Machine-learned estimates follow: all values approximate what the named method would give, and none is a calculation or measurement. Some random noise has been added.

With the ML-predicted HSE06 functional, the pair binding strength (energy by which the neutral pair lies below its separate neutral constituents) for the nearest-neighbour pair of Bi substituting for Mg and a vacant O site in rock-salt MgO works out to 2.3 eV.
For a pair of adjacent defects in rhombohedral LaAlO3 comprising Sb occupying one O site and the Sn-on-La substitution, ML-predicted HSE06 gives the neutral-pair binding energy (positive when the pair is more stable than its separate neutral parts) as 5.4 eV.
We report the ML-predicted HSE06 pair dissociation energy (energy needed to split the neutral pair into isolated neutral defects) for crystalline InGaZnO4, with Ga and Zn ordered in rows with the Se-on-O substitution sitting right next to one N atom in place of a host O atom as -0.5 eV.
System: substitutional Zr and Sr occupying one Ge site in adjacent positions in the Ge lattice; functional: ML-predicted HSE06; association energy (energy released on pairing, with all species neutral): 2.3 eV.
Note on interstitial Pd in the interfacial region of ErSi (CrB type)/Ge(110) (remark: an idealized interface): interfacial dopant segregation energy with ML-predicted r2SCAN is about -2.0 eV.
With ML-predicted r2SCAN, the dopant segregation energy for an interface between FeB4 and Si(110) containing an interstitial Hf atom (remark: an idealized interface) is -2.4 eV.
For a pair of adjacent defects in zinc-blende ZnS comprising the Ti_i defect and O at an interstitial site, the binding energy (separated minus paired, all defects neutral) at the ML-predicted HSE06 level of theory is about 5.0 eV.
The ML-predicted HSE06 complex binding energy (sum of the two neutral formation energies minus that of the neutral pair) for HfZrO4 (Pc) containing O at an interstitial site and the Pd-on-Zr substitution as nearest neighbours is 0.99 eV.
System: a dopant-vacancy complex of composition Sb3V in germanium after capturing the H interstitial (remark: all defects neutral); functional: ML-predicted HSE06; binding energy of the added interstitial: 2.0 eV.
For an interstitial O atom at the amorphous Al0.7Ca0.3O1.35/SiGe3(001) interface (remark: an idealized interface; a learned potential made the glass), ML-predicted r2SCAN gives the interfacial segregation energy (energy at the preferred interface site, taking the semiconductor interior as zero) as 0.3 eV.
In this work, the segregation energy (dopant energy at the best interface site minus that inside the semiconductor) for the IrO2/Si(111) interface with the Mo interstitial (remark: an idealized interface) at the ML-predicted r2SCAN level is about -2.35 eV.
Entry for S on the N sublattice paired with Sc substituting for B at nearest-neighbour distance in bulk hexagonal BN (remark: all defects neutral): ML-predicted HSE06 binding energy = about 2.4 eV.
The value we adopt for the ML-predicted HSE06 neutral binding energy (referenced to the two isolated neutral defects, positive if pairing is favoured) of the 1NN complex of one C atom in an interstitial position with one Ca atom in place of a host Si atom in Si is 2.7 eV.
Question: For the Mo(110)/orthorhombic perovskite-type LaScO3(001) boundary decorated with 9.7 atoms/nm² of H (remark: not checked against measurements), what is the work of separation (relaxed separated slabs minus the joined interface, per unit area, with the impurity on its preferred side) in ML-predicted r2SCAN? Answer: about 0.7 J/m2.
Next is silicon containing interstitial vanadium attached to a cluster of three Ga substituted next to a vacancy, where ML-predicted HSE06 puts the neutral-interstitial binding energy at 1.9 eV.
